1. hexagonal cadmium selenide in P6₃mc, no. 186, N on the Se site, growth conditions giving the lowest defect formation energy: ML-r2SCAN+rVV10 with HSE06 band edges (remark: further charges may be stable) formation energy with Fermi level at valence band top (charge +2) 3.70 eV
2. orthorhombic scandium aluminate in Pnma, no. 62, Rh on the Sc site, growth conditions giving the lowest defect formation energy: ML-r2SCAN with HSE06 band edges (remark: further charges may be stable) formation energy with Fermi level at valence band top (charge +2) -1.22 eV
3. orthorhombic Zn₂SeS in Pmc2₁, no. 26, Se monovacancy, growth conditions giving the lowest defect formation energy: ML-r2SCAN+rVV10 with HSE06 band edges (remark: further charges may be stable) formation energy with Fermi level at valence band top (charge +2) -0.56 eV
4. monoclinic CaMgC₂O₆ in C2/c, no. 15, C monovacancy, growth conditions giving the lowest defect formation energy: ML-r2SCAN with HSE06 band edges (remark: further charges may be stable) formation energy with Fermi level at valence band top (charge +2) 1.68 eV
5. monoclinic AlGeS₃ in C2/m, no. 12, N on the S site, growth conditions giving the lowest defect formation energy: ML-r2SCAN+rVV10 with HSE06 band edges (remark: further charges may be stable) formation energy with Fermi level at valence band top (charge +2) 2.51 eV
6. orthorhombic BVO₄ in Cmcm, no. 63, O self-interstitial, growth conditions giving the lowest defect formation energy: ML-r2SCAN with HSE06 band edges (remark: further charges may be stable) formation energy with Fermi level at valence band top (charge +2) 1.02 eV
7. rhombohedral Ba₃CaZn₂W₂O₁₂ in R3m, no. 160, Ba monovacancy, growth conditions giving the lowest defect formation energy: ML-r2SCAN with HSE06 band edges (remark: further charges may be stable) formation energy with Fermi level at valence band top (charge +2) 2.42 eV
8. tetragonal zinc germanium arsenide in I-42d, no. 122, Ge-on-Zn antisite defect, growth conditions giving the lowest defect formation energy: ML-r2SCAN with HSE06 band edges (remark: further charges may be stable) formation energy with Fermi level at valence band top (charge +2) 0.05 eV
9. LaSF in P63/mmc, La vacancy, in the growth that favours it most: ML-r2SCAN with HSE06 band edges (remark: further charges may be stable) formation energy with Fermi level at valence band top (charge +2) 2.69 eV
10. orthorhombic tungsten trioxide in Pna2₁, no. 33, O self-interstitial, growth conditions giving the lowest defect formation energy: ML-r2SCAN with HSE06 band edges (remark: further charges may be stable) formation energy with Fermi level at valence band top (charge +2) -0.13 eV
11. Be4Sn2O7 in P63mc, Mn on Sn's site, in the growth that favours it most: ML-r2SCAN with HSE06 band edges (remark: further charges may be stable) formation energy with Fermi level at valence band top (charge +2) -0.18 eV
12. rhombohedral zirconia in R-3m, no. 166, O self-interstitial, growth conditions giving the lowest defect formation energy: ML-r2SCAN+rVV10 with HSE06 band edges (remark: further charges may be stable) formation energy with Fermi level at valence band top (charge +2) 1.15 eV
13. hexagonal indium arsenide in P6₃mc, no. 186, As monovacancy, growth conditions giving the lowest defect formation energy: ML-r2SCAN+rVV10 with HSE06 band edges (remark: further charges may be stable) formation energy with Fermi level at valence band top (charge +2) 2.06 eV
14. hexagonal Er₃GaSnS₇ in P6₃, no. 173, Er-on-Ga antisite defect, growth conditions giving the lowest defect formation energy: ML-r2SCAN with HSE06 band edges (remark: further charges may be stable) formation energy with Fermi level at valence band top (charge +2) 1.34 eV
15. tetragonal Na₂ZnSnTe₄ in I-4, no. 82, Sn monovacancy, growth conditions giving the lowest defect formation energy: ML-r2SCAN with HSE06 band edges (remark: further charges may be stable) formation energy with Fermi level at valence band top (charge +2) 0.70 eV
16. tetragonal Al₄Sb₃As in I-42m, no. 121, Sb-on-Al antisite defect, growth conditions giving the lowest defect formation energy: ML-r2SCAN+rVV10 with HSE06 band edges (remark: further charges may be stable) formation energy with Fermi level at valence band top (charge +2) 0.30 eV
17. Ba2MgGa2P4 in C2/m, Rh on Mg's site, in the growth that favours it most: ML-r2SCAN with HSE06 band edges (remark: further charges may be stable) formation energy with Fermi level at valence band top (charge +2) 1.00 eV
18. CuAlTe2 in I-42d, Ni on Cu's site, in the growth that favours it most: ML-r2SCAN+rVV10 with HSE06 band edges (remark: further charges may be stable) formation energy with Fermi level at valence band top (charge +2) 1.20 eV
19. monoclinic barium pentatitanate in P2₁/c, no. 14, N on the O site, growth conditions giving the lowest defect formation energy: ML-r2SCAN with HSE06 band edges (remark: further charges may be stable) formation energy with Fermi level at valence band top (charge +2) -1.67 eV
20. monoclinic Hf₂TeO₆ in C2/m, no. 12, Te monovacancy, growth conditions giving the lowest defect formation energy: ML-r2SCAN+rVV10 with HSE06 band edges (remark: further charges may be stable) formation energy with Fermi level at valence band top (charge +2) 3.14 eV
21. orthorhombic BaZn₂Si₂O₇ in Cmcm, no. 63, Eu on the Zn site, growth conditions giving the lowest defect formation energy: ML-r2SCAN with HSE06 band edges (remark: further charges may be stable) formation energy with Fermi level at valence band top (charge +2) -1.74 eV
22. rhombohedral Ba₃Al₃As₅ in R-3c, no. 167, Ti on the Al site, growth conditions giving the lowest defect formation energy: ML-r2SCAN+rVV10 with HSE06 band edges (remark: further charges may be stable) formation energy with Fermi level at valence band top (charge +2) 0.20 eV
23. orthorhombic SrMgCd₃Hg₃S₈ in Pbcn, no. 60, Hg-on-Mg antisite defect, growth conditions giving the lowest defect formation energy: ML-r2SCAN+rVV10 with HSE06 band edges (remark: further charges may be stable) formation energy with Fermi level at valence band top (charge +2) 0.01 eV
24. BeP2O6 in C2/m, Mn on P's site, in the growth that favours it most: ML-r2SCAN with HSE06 band edges (remark: further charges may be stable) formation energy with Fermi level at valence band top (charge +2) 0.57 eV